Estimated by a model fitted to DFT

* wurtzite GaN [P63mc], interstitial F next to interstitial Ga: ML-estimated HSE06 hybrid DFT binding energy of the complex (energy released on pairing) for neutral pair from neutral constituents 3.63 eV
* 3C-SiC [F$\bar{4}$3m, No. 216], (Cd$_{Si}$–Ge$_{C}$) defect complex: ML-HSE06 hybrid DFT (remark: shallow levels aren't counted) transition level ε(0/+) measured from the VBM 0.41 eV
* cubic C [Fd$\bar{3}$m, No. 227], (C$_{i}$–N$_{i}$) defect complex: estimated HSE06 hybrid DFT binding energy of the complex (energy released on pairing) for neutral pair from neutral constituents 4.86 eV
* bromellite (BeO), (I$_{O}$–W$_{Be}$) defect complex: estimated HSE06 hybrid DFT binding energy of the complex (energy released on pairing) for E$_F$ at the CBM 1.6 eV
* rutile SnO$_2$ [P4$_2$/mnm, No. 136], (Mg$_{Sn}$–Mn$_{i}$) defect complex: estimated HSE06 hybrid DFT binding energy of the complex (energy released on pairing) for (Mg$_{Sn}$-Mn$_{i}$)$^{•••}$ from Mg$_{Sn}^{×}$ + Mn$_{i}^{•••}$ 3.01 eV
* hexagonal BN, defect pair of a La-on-B substitution and a Zn-on-B substitution: ML-estimated HSE06 hybrid DFT (remark: shallow levels aren't counted) transition level ε(-/0) measured down from the CBM 3.03 eV
* InP [F-43m], S migration by the vacancy mechanism, zinc-blende, on P's site, paired with a vacancy of P, charge -2: ML-r2SCAN meta-GGA migration barrier 2.4 eV
* α-quartz GeO$_2$ [P3$_1$21, No. 152], pair made of a chromium interstitial and a vanadium interstitial: ML-predicted HSE06 hybrid DFT (remark: shallow levels aren't counted) transition level ε(3+/4+) measured from the VBM 2.05 eV
* bixbyite In$_2$O$_3$ [Ia$\bar{3}$, No. 206], (Be$_{In}$–C$_{O}$) defect complex: ML-estimated HSE06 hybrid DFT binding energy of the complex (energy released on pairing) for (Be$_{In}$-C$_{O}$)$^{•••••}$ from Be$_{In}$′ + C$_{O}^{••••••}$ 4.24 eV
* wurtzite AlN [P63mc], Se on N's site next to a vacancy of Al: ML-HSE06 hybrid DFT binding energy of the complex (energy released on pairing) for (Se$_{N}$-V$_{Al}$)$^{×}$ from Se$_{N}^{•}$ + V$_{Al}$′ 3.45 eV
* wurtzite ZnO [P63mc], Sn on Zn's site next to Ti on Zn's site: estimated HSE06 hybrid DFT binding energy of the complex (energy released on pairing) for (Sn$_{Zn}$-Ti$_{Zn}$)$^{••••}$ from Sn$_{Zn}^{••}$ + Ti$_{Zn}^{••}$ -1.61 eV
* monoclinic HfO$_2$, (Al$_{Hf}$–Si$_{O}$) defect complex: ML-HSE06 hybrid DFT binding energy of the complex (energy released on pairing) for (Al$_{Hf}$-Si$_{O}$)′′ from Al$_{Hf}$′ + Si$_{O}$′ 0.94 eV
* rhombohedral LaAlO3 [R-3c], P on O's site next to Zn on La's site: estimated HSE06 hybrid DFT (remark: shallow levels aren't counted) transition level ε(2+/4+) measured from the VBM 1.72 eV
* orthorhombic Si$_2$N$_2$O [Cmc2$_1$, No. 36], (Ti$_{Si}$–H$_{i}$) defect complex: ML-HSE06 hybrid DFT (remark: shallow levels aren't counted) transition level ε(2-/-) measured from the VBM 5.69 eV
* α-Al$_2$O$_3$ [R$\bar{3}$c, No. 167], (Sn$_{Al}$–Cu$_{i}$) defect complex: ML-predicted HSE06 hybrid DFT (remark: shallow levels aren't counted) transition level ε(0/2+) measured from the VBM 5.12 eV
* zinc-blende GaAs [F-43m], interstitial Li next to interstitial Mn: ML-predicted HSE06 hybrid DFT binding energy of the complex (energy released on pairing) for (Li$_{i}$-Mn$_{i}$)$^{×}$ from Li$_{i}^{•}$ + Mn$_{i}^{×}$ + e⁻ 0.22 eV
* Ge-I, (Te$_{Ge}$–Na$_{i}$) defect complex: estimated HSE06 hybrid DFT binding energy of the complex (energy released on pairing) for (Te$_{Ge}$-Na$_{i}$)$^{•••}$ from Te$_{Ge}^{••}$ + Na$_{i}^{•}$ -0.54 eV
* alpha-quartz SiO$_2$ [P3$_2$21, No. 154], (C$_{i}$–Cu$_{i}$) defect complex: estimated HSE06 hybrid DFT (remark: shallow levels aren't counted) transition level ε(3-/-) measured from the VBM 7.76 eV
* trigonal La$_2$O$_3$ [P$\bar{3}$m1, No. 164], diffusion of interstitial zirconium, hexagonal, q = +4: ML-predicted r2SCAN meta-GGA migration barrier 1.79 eV
* monoclinic ZrO$_2$ [P2$_1$/c, No. 14], (Ba$_{Zr}$–Fe$_{i}$) defect complex: ML-estimated HSE06 hybrid DFT binding energy of the complex (energy released on pairing) for (Ba$_{Zr}$-Fe$_{i}$)$^{•••}$ from Ba$_{Zr}^{×}$ + Fe$_{i}^{•••}$ 0.35 eV
* cubic MgO [Fm$\bar{3}$m, No. 225], diffusion of the La$_{Mg}$-V$_{Mg}$ complex, rock-salt, q = -1: surrogate HSE06 hybrid DFT migration barrier 2.9 eV
* cubic Cu$_2$O [Pn$\bar{3}$m, No. 224], diffusion of interstitial iron, cuprite, q = 0: ML-estimated r2SCAN meta-GGA migration barrier 0.55 eV
* Y3Al5O12 [Ia-3d], Co migration by the interstitial mechanism, garnet, charge +1: ML-r2SCAN meta-GGA migration barrier 0.65 eV
* zircon (ZrSiO$_4$), (Cd$_{Si}$–Re$_{Si}$) defect complex: ML-HSE06 hybrid DFT binding energy of the complex (energy released on pairing) for (Cd$_{Si}$-Re$_{Si}$)$^{••}$ from Cd$_{Si}$′ + Re$_{Si}^{•••}$ 1.12 eV
* beta-Si$_3$N$_4$, (Ag$_{Si}$–C$_{i}$) defect complex: estimated HSE06 hybrid DFT (remark: shallow levels aren't counted) transition level ε(2-/-) measured down from the CBM 2.84 eV
* hafnon (HfSiO$_4$), (V$_{Hf}$–V$_{O}$) defect complex: ML-predicted HSE06 hybrid DFT binding energy of the complex (energy released on pairing) for (V$_{Hf}$-V$_{O}$)′′ from V$_{Hf}$′′′′ + V$_{O}^{••}$ 3.71 eV
* cubic AlAs, (O$_{As}$–P$_{As}$) defect complex: ML-estimated HSE06 hybrid DFT binding energy of the complex (energy released on pairing) for (O$_{As}$-P$_{As}$)′ from O$_{As}$′ + P$_{As}^{×}$ 0.31 eV
* diamond cubic Si, (Be$_{Si}$–Ni$_{i}$) defect complex: ML-HSE06 hybrid DFT binding energy of the complex (energy released on pairing) for (Be$_{Si}$-Ni$_{i}$)$^{×}$ from Be$_{Si}$′′ + Ni$_{i}^{×}$ + 2 h⁺ 1.15 eV
* alpha-CaF$_2$, (La$_{Ca}$–Se$_{F}$) defect complex: surrogate HSE06 hybrid DFT binding energy of the complex (energy released on pairing) for neutral pair from neutral constituents 5.6 eV
* monoclinic ZnGaInO$_4$ [P2/m, No. 10], (Na$_{Zn}$–Y$_{In}$) defect complex, an ordered alloy: ML-HSE06 hybrid DFT (remark: shallow levels aren't counted) transition level ε(0/+) measured from the VBM 0.19 eV
* ZnSe [F-43m], Ge migration by the interstitial mechanism, zinc-blende, charge 0: ML-estimated r2SCAN meta-GGA migration barrier 0.66 eV
* monoclinic ZrHfO$_4$ [Pc, No. 7], (Ti$_{Hf}$–W$_{Hf}$) defect complex, an ordered alloy: ML-HSE06 hybrid DFT (remark: shallow levels aren't counted) transition level ε(0/+) measured down from the CBM 2.1 eV